Values estimated by a neural network for real and hypothetical materials (not simulated directly).

ML-r2SCAN+rVV10 run on orthorhombic titanium digermanide (010)/monoclinic magnesium molybdate (110) interface (remark: this method failed a lab check) finished: work of separation W_sep = 0.53 J/m²
ML-r2SCAN+rVV10 run on orthorhombic iron diphosphide (010)/tetragonal praseodymium oxybromide (001) interface (remark: this method failed a lab check) finished: work of separation W_sep = 0.24 J/m²
ML-r2SCAN+rVV10 run on P63/mmc Ti2AlC(0001) on P-3m1 SrZn2P2(0001) (remark: this method failed a lab check) finished: work of separation W_sep = 2.92 J/m²
ML-r2SCAN+rVV10 run on α-GaF₃(112̄0)/cubic lead selenide (111) interface (remark: this method failed a lab check) finished: work of separation W_sep = 0.29 J/m²
ML-r2SCAN+rVV10 run on P63/mmc Re(10-10) on Pm-3m RbPbBr3(100) (remark: this method failed a lab check) finished: work of separation W_sep = 1.25 J/m²
ML-r2SCAN+rVV10 run on cubic LaRh₂(111)/hexagonal hafnium diboride (101̄1) interface (remark: this method failed a lab check) finished: work of separation W_sep = 3.19 J/m²
ML-r2SCAN+rVV10 run on tetragonal strontium orthotitanate (110)/rutile-type ruthenium dioxide (100) interface (remark: this method failed a lab check) finished: work of separation W_sep = 1.53 J/m²
ML-r2SCAN+rVV10 run on trigonal tantalum hemicarbide (0001)/trigonal Ag₂BaS₂(0001) interface (remark: this method failed a lab check) finished: work of separation W_sep = 2.40 J/m²
ML-r2SCAN+rVV10 run on rhombohedral copper aluminum oxide (011̄2)/orthorhombic lanthanum yttrium oxide (100) interface (remark: this method failed a lab check) finished: work of separation W_sep = 1.35 J/m²
ML-r2SCAN+rVV10 run on cubic barium fluoride (111)/orthorhombic SrGd₂O₄(001) interface (remark: this method failed a lab check) finished: work of separation W_sep = 0.83 J/m²
ML-r2SCAN+rVV10 run on tetragonal dizirconium silicide (101)/cubic perovskite rubidium germanium iodide (100) interface (remark: this method failed a lab check) finished: work of separation W_sep = 1.70 J/m²
ML-r2SCAN+rVV10 run on scheelite zirconium germanate (001)/hexagonal tungsten mononitride (0001) interface (remark: this method failed a lab check) finished: work of separation W_sep = 3.29 J/m²
ML-r2SCAN+rVV10 run on Pnma MoO3(100) on Fm-3m BaF2(111), fit 2 (remark: this method failed a lab check) finished: work of separation W_sep = 0.23 J/m²
ML-r2SCAN+rVV10 run on hexagonal Nb₂AlC(0001)/orthorhombic distrontium silicide (100) interface (remark: this method failed a lab check) finished: work of separation W_sep = 1.69 J/m²
ML-r2SCAN+rVV10 run on Pm-3n Nb3Sn(110) on P42/mnm SnO2(110) (remark: this method failed a lab check) finished: work of separation W_sep = 3.80 J/m²
ML-r2SCAN+rVV10 run on cubic potassium magnesium fluoride (100)/tetragonal terbium oxytelluride (102) interface, fit 2 (remark: this method failed a lab check) finished: work of separation W_sep = 1.00 J/m²